# Learned estimates of DFT results for materials that may not exist (not calculations)

Calculations on Eu/AlN(000-1) with ML-r2SCAN with HSE06 band edges (remark: this method failed a lab check) yield an electron barrier of 2.74 eV.
Calculations on monoclinic Er3LaS6 (P21/m, No. 11) with ML-DFT (r2SCAN) yield a formation energy of -2.46 eV/atom.
With ML-GW (G₀W₀@r2SCAN), we obtain for orthorhombic WCa3N4 (Pbca, No. 61) an estimated band gap of 4.18 eV.
With ML-r2SCAN+rVV10 with HSE06 band edges, we obtain for 1L ZrS2 in contact with Au(100) (remark: this method failed a lab check) an electron barrier of 0.36 eV.